Machine-learning estimates, not calculations

We ran ML-predicted HSE06 hybrid DFT on the Mn_Hf–Ta_Hf complex in ordered Hf₀.₅Zr₀.₅O₂ (Pc, No. 7) (chemically ordered alloy) (remark: shallow levels aren't counted) and found that its transition level above valence band (-2/-3) is 5 eV. When the Mn_Al–V_N complex in wurtzite aluminium nitride (P6₃mc, No. 186) is calculated with estimated HSE06 hybrid DFT (remark: shallow levels aren't counted), the transition level above valence band (+1/0) is 1.74 eV. When C on Si's site next to interstitial Be in alpha-quartz SiO2 (P3221) is calculated with surrogate HSE06 hybrid DFT, the binding energy (positive if they attract) (between neutral defects) is 2.16 eV. When Cl on P's site next to interstitial Cr in zinc-blende GaP (F-43m) is calculated with ML-predicted HSE06 hybrid DFT, the binding energy (positive if they attract) (Cl_P(+1) + Cr_i(0) → Cl_P–Cr_i(+1)) is 0.8 eV. When Se on C's site next to Sr on Si's site in 3C-SiC (F-43m) is calculated with surrogate HSE06 hybrid DFT, the binding energy (positive if they attract) (Fermi level at the conduction band's bottom) is 2.3 eV. We ran ML-estimated HSE06 hybrid DFT on the Fe_Al–Cuᵢ complex in α-aluminum(III) oxide (remark: shallow levels aren't counted) and found that its transition level above valence band (-1/-2) is 7.75 eV. We ran ML-predicted HSE06 hybrid DFT on Ag on Si's site next to interstitial Be in diamond cubic Si (Fd-3m) (remark: shallow levels aren't counted) and found that its transition level above valence band (0/-1) is 0.88 eV. We ran ML-HSE06 hybrid DFT on the Zr_Zn–Znᵢ complex in B4 zinc monoxide and found that its binding energy (positive if they attract) (Zr_Zn(+2) + Zn_i(+2) + 2 e⁻ → Zr_Zn–Zn_i(+2)) is -0.63 eV. When La on Mg's site next to Ti on Mg's site in MgO (Fm-3m) is calculated with surrogate HSE06 hybrid DFT (remark: shallow levels aren't counted), the transition level above valence band (+3/+2) is 2.68 eV. When the In_Zr–Mg_Zr complex in monoclinic zirconium(IV) oxide (P2₁/c, No. 14) is calculated with ML-estimated HSE06 hybrid DFT, the binding energy (positive if they attract) (In_Zr(-1) + Mg_Zr(+1) → In_Zr–Mg_Zr(0)) is 0.82 eV. We ran estimated HSE06 hybrid DFT on Mg on B's site next to a vacancy of N in h-BN (P63/mmc) and found that its binding energy (positive if they attract) (Mg_B(-1) + v_N(+1) → Mg_B–v_N(0)) is 4.5 eV. We ran estimated HSE06 hybrid DFT on the C_Sc–V_O complex in cubic scandium sesquioxide (Ia-3, No. 206) and found that its binding energy (positive if they attract) (C_Sc(-1) + v_O(+1) → C_Sc–v_O(0)) is 1.74 eV. We ran ML-r2SCAN meta-GGA on diffusion of interstitial B in rhombohedral lithium metatantalate (1- charge state) and found that its migration barrier is 1.33 eV. When the Hf_Mo–Oᵢ complex in 2H-moly disulfide is calculated with ML-predicted HSE06 hybrid DFT, the binding energy (positive if they attract) (between neutral defects) is 0.48 eV. When the Zn_Ge–Hᵢ complex in diamond-cubic germanium (Fd-3m, No. 227) is calculated with estimated HSE06 hybrid DFT, the binding energy (positive if they attract) (between neutral defects) is 1.77 eV. We ran ML-HSE06 hybrid DFT on the Cu_Ga–V_N complex in hexagonal gallium mononitride (remark: shallow levels aren't counted) and found that its transition level above valence band (+2/+1) is 0.23 eV. When the P_In–Liᵢ complex in zinc-blende indium monophosphide is calculated with estimated HSE06 hybrid DFT (remark: shallow levels aren't counted), the transition level below conduction band (+3/+1) is 0.87 eV. When O on As's site next to Sc on Ga's site in zinc-blende GaAs (F-43m) is calculated with ML-estimated HSE06 hybrid DFT, the binding energy (positive if they attract) (between neutral defects) is 0.84 eV. We ran ML-predicted HSE06 hybrid DFT on Ge on O's site next to interstitial O in rutile GeO2 (P42/mnm) and found that its binding energy (positive if they attract) (Ge_O(0) + O_i(0) → Ge_O–O_i(0)) is 2.15 eV. When Ag on Sn's site next to Si on O's site in alpha-SnO (P4/nmm) is calculated with surrogate HSE06 hybrid DFT (remark: shallow levels aren't counted), the transition level above valence band (+3/0) is 0.61 eV. We ran surrogate HSE06 hybrid DFT on Ge migration by the interstitial mechanism in CdTe (F-43m) (zinc-blende, charge 0) and found that its migration barrier is 0.63 eV. When Sn on Ge's site next to interstitial Na in zinc-blende SiGe (F-43m) (an ordered alloy) is calculated with surrogate HSE06 hybrid DFT, the binding energy (positive if they attract) (between neutral defects) is 0.11 eV. When N on O's site next to Sn on La's site in hexagonal La2O3 (P-3m1) is calculated with ML-HSE06 hybrid DFT (remark: shallow levels aren't counted), the transition level above valence band (+6/+5) is 1.02 eV. When interstitial Be next to interstitial Mn in C (Fd-3m) is calculated with surrogate HSE06 hybrid DFT (remark: shallow levels aren't counted), the transition level above valence band (0/-1) is 5.17 eV.